Estimates from a network trained on simulations (not first-principles results)

We ran ML-r2SCAN+rVV10 on the V_S^{0} defect in Cd4Mg2Sb2S3 (P-3m1, trigonal) (sulfur-rich environment) and found that its formation energy E_f is 3.7 eV.

We ran ML-r2SCAN+rVV10 on the (102) surface plane of cobaltkieserite (CoSO4·H2O) and found that its ionisation energy is 6.3 eV.

We ran ML-r2SCAN+rVV10 on C30H38Pd6 (P-1, triclinic) and found that its predicted band gap is 1.3 eV.

When glassy Sn-Al (25 at.% Al, balance Sn) is calculated with ML-r2SCAN+rVV10 (remark: a learned potential made the glass), the Young's modulus (Y) is 52 GPa.

We ran ML-DFT (r2SCAN) on La6Al6FeNi2Ge12 (P2/m, monoclinic) and found that its predicted band gap is 0.0 eV.

We ran ML-DFT (r2SCAN) on the V_Ni^{0} defect in In5Ni4 (I4/mmm, tetragonal) (nickel-rich environment) and found that its formation energy E_f is 0.1 eV.

We ran ML-DFT (r2SCAN) on the (11-23) surface plane of Re4IrN (P-6m2, hexagonal) and found that its γ_surf is 3.2 J/m^2.

We ran ML-r2SCANh on La3In2As3P12SO2 (P-1, triclinic) and found that its εs is 13.

When C15H18ClNO (P-1) is calculated with ML-r2SCAN+rVV10, the formation energy is -0.1 eV/atom.

When BaNaSb3 (Cmcm, orthorhombic) is calculated with ML-r2SCAN+rVV10, the formation energy is -0.6 eV/atom.

We ran ML-DFT (r2SCAN) on the crystalline Ti3Ir–HfO2 interface, interfacial oxygen 7 nm⁻² (remark: a learned potential made the glass; this method failed a lab check) and found that its metal gate effective work function is 3.8 eV.

When the (100) surface plane of NbVC (P2/m, monoclinic) is calculated with ML-DFT (r2SCAN), the E_vac − EF is 4.6 eV.

When Sr2AgO2F (R-3m, rhombohedral) is calculated with ML-DFT (r2SCAN), the me* is 0.8 m₀.

We ran ML-DFT (r2SCAN) on Ba4Sr2Lu3Bi3O18 (Cm, monoclinic) and found that its formation energy is -2.6 eV/atom.

We ran ML-DFT (r2SCAN) on Zr2NbSn (P4/mmm, tetragonal) and found that its ωp is 3.9 eV.

When a Cu (111)/TiSi2 (111) (C54 structure) stack is calculated with ML-r2SCAN+rVV10 (remark: this method failed a lab check), the interface separation energy is 2.8 J/m^2.

When amorphous S76Na16Mg8 oxide is calculated with ML-r2SCAN+rVV10 (remark: a learned potential made the glass), the formation energy per atom is -1.9 eV/atom.

When amorphous In39Zr22Ba21Al18 oxide is calculated with ML-DFT (r2SCAN) (remark: a learned potential made the glass), the static relative permittivity εr is 15.

When monolayer h-BN on Ti(10-11) is calculated with ML-r2SCAN+rVV10, the unrelaxed work of separation W_sep is 1.9 J/m^2.

We ran ML-hybrid DFT (HSE06) on AlHO (Pnnm, orthorhombic) and found that its predicted band gap is 5.9 eV.

We ran ML-r2SCAN, quasi-harmonic to first order on CrB2 (P6/mmm, hexagonal) and found that its r²SCAN orientation-averaged coefficient of linear thermal expansion at 300 K is 7 ppm/K.

We ran ML-r2SCAN+D3 on Te0.72Si0.15Ge0.13 glass (remark: a learned potential made the glass) and found that its predicted electronic gap not counting tail states is 1.1 eV.

When Ca5Te4Se (Immm) is calculated with ML-r2SCAN+rVV10 (remark: without LO-TO splitting), the highest-frequency Γ mode without LO–TO splitting is 217 cm-1.

We ran ML-DFT (r2SCAN) on Sr2Ca6Zn6Sn9Au4 (I4/mmm, tetragonal) and found that its ωp is 2.9 eV.